ML estimates for materials that may not exist:

| compound | symmetry | case | functional | remark | result |
|---|---|---|---|---|---|
| film of Fe$_{3}$Mn on a-HfO$_{2}$ | - | - | ML-r2SCAN | a learned potential made the glass; this method failed a lab check | gate electrode EWF 4.15 eV |
| MnAs3S9 | P-6c2 | - | ML-HSE06 | - | estimated band gap 0.09 eV |
| PbSnF$_{6}$ | R-3 | - | ML-r2SCAN | - | formation energy from the elements -2.69 eV/atom |
| Tm$_{11}$S$_{15}$ | Imma | - | ML-HSE06 | 4f levels left out | estimated band gap 0.00 eV |
| La6Ag3Bi4Sb4Rh3 | P3m1 | - | ML-r²SCAN+rVV10 | - | formation energy from the elements -0.94 eV/atom |
| KMgF$_{3}$(100)/RbTbS$_{2}$(0001) | - | - | ML-r²SCAN+rVV10 | this method failed a lab check | work of separation (WoS) 0.27 J/m² |
| Im-3m Na(110) on P42/mnm GeO2(100), fit 2 | - | - | ML-r²SCAN+rVV10 | this method failed a lab check | work of separation (WoS) 1.48 J/m² |
| MgZn$_{2}$O$_{3}$ | Imm2 | substitutional Fe on the Mg site (Fe$_{Mg}$), in the growth that favours it most | ML-r²SCAN with HSE06 band edges | further charges may be stable | defect formation enthalpy with the Fermi energy at midgap -0.60 eV |